- Ba2GaNbO6 in R-3: ML-r2SCAN enthalpy of formation -2.95 eV atom⁻¹
- Ca4GeP4 in P42/nmc, O on P's site: ML-r2SCAN with HSE06 band edges (remark: further charges may be stable) (-1/0) level relative to the valence band maximum 0.66 eV
- Li3Sb (100) [Fm-3m]/BaMoO4 (001) [I41/a]: ML-r2SCAN+rVV10 with HSE06 band edges valence band lineup (Li3Sb measured from BaMoO4) 5.19 eV
- Zr5Te4 (110) [I4/m] on top of Ru (10-10) [P63/mmc], coincidence cell 2: ML-r2SCAN+rVV10 (remark: this method failed a lab check) separation work 2.72 J/m2
- HgCu2SiS4 in Pmn21, substitutional Mg on the Cu site: ML-DD-RSH-CAM (remark: further charges may be stable) (0/+1) level relative to the valence band maximum 2.13 eV
- AlNbCo2 in P212121: ML-HSE06 predicted band gap Eg 0.00 eV
- ML h-BN/Sb (0001): ML-r2SCAN+rVV10 with HSE06 band edges (remark: this method failed a lab check) n-type Schottky barrier height 3.09 eV
- Bi3TeO7 in C2221, Bi–Te exchange defect, charge: 0: ML-r2SCAN defect formation energy E_form of a closely spaced antisite pair 0.14 eV
- RbNbO3 in P-1, (010) surface: ML-r2SCAN E_vac − E_VBM 4.14 eV
- Fm-3m ScAs(100) on Fm-3m PbF2(111), fit 3: ML-r2SCAN+rVV10 with HSE06 band edges (remark: this method failed a lab check) n-type Schottky barrier height 1.31 eV
- YPSe3S in P-1, substitutional N on the Se site: ML-HSE06 (remark: further charges may be stable) (-1/0) level relative to the valence band maximum 0.70 eV
- YSbSe2 in R-3m: ML-r2SCAN+rVV10 predicted band gap Eg 0.00 eV
- a-SiTaOxNy (Si:Ta = 70:30, O:N = 82:18): ML-r2SCAN (remark: a learned potential made the glass) predicted electronic gap counting tail states 2.69 eV
- monolayer Bi2Se3 on TiC(100): ML-r2SCAN+rVV10 work of adhesion W_adh for rigid separation 0.43 J/m2
- MnCuSe2(01-15) slab in R3m: ML-r2SCAN surface energy per unit area 0.41 J/m2
- ZnAl2Mn3Hf2Si2 in Pm: ML-r2SCAN, quasi-harmonic to first order mean linear thermal expansion coefficient at room temperature from r2SCAN 11.5 10⁻⁶/K
- Au (111) [Fm-3m]/CdSe (10-10) [P63mc] stack: ML-r2SCAN+rVV10 with HSE06 band edges (remark: this method failed a lab check) n-type Schottky barrier height 0.38 eV
- Fe3Mn3Mg4GeSb in P63/mmc: ML-r2SCAN+rVV10 enthalpy of formation -0.09 eV atom⁻¹
- TaTiB2(11-2) slab in P21/m: ML-r2SCAN electron work function 4.39 eV
- Pd5CrSe(110) slab in P4/mmm: ML-r2SCAN+D4 electron work function 4.66 eV
- In2YSbO7 in Imma: ML-r2SCAN+U effective mass of electrons 0.30 mₑ
- ScNaCs2I6 in P-3m1: ML-r2SCAN+rVV10 (remark: without LO-TO splitting) highest Γ-point phonon frequency 238 cm^-1
- Mg4Ir7Ru4Pb3 in I-4m2: ML-r2SCAN G 66 GPa
- GaCs2GeO3N in Pmn21: ML-HSE06 enthalpy of formation -1.36 eV atom⁻¹
- KBi(SO4)2·H2O in P3221: ML-r2SCAN predicted band gap Eg 5.12 eV
- NaTaO3/K0.5Na0.5Ta0.25Nb0.75O3 heterojunction, coherently strained to (001)-oriented NdScO3: an ML model of a dielectric-dependent hybrid with spin–orbit coupling (remark: this method failed a lab check) conduction band lineup (K0.5Na0.5Ta0.25Nb0.75O3 measured from NaTaO3) -0.79 eV
- InSr6N5 in P63/mcm: ML-HSE06 optical dielectric constant 5.27
- InGaAs (In fraction 0.1875)/In0.6875Ga0.3125As0.5P0.5 heterojunction, coherently strained to (001)-oriented In0.375Al0.625As: ML-HSE06 with spin–orbit coupling (remark: this method failed a lab check) valence band lineup (In0.1875Ga0.8125As measured from In0.6875Ga0.3125As0.5P0.5) 0.23 eV
- Li2ThH6Pd2Ru in P4/mmm: ML-r2SCAN bulk modulus B0 110 GPa
- InNiSr3O6 in C2/c: ML-r2SCAN+U effective mass of electrons 4.7 mₑ
- Ru(0001) on MgF2(101) (rutile structure): ML-r2SCAN+rVV10 with HSE06 band edges n-type Schottky barrier height 3.40 eV
- B2Te2S in I41md: ML-r2SCAN+rVV10 G 39.5 GPa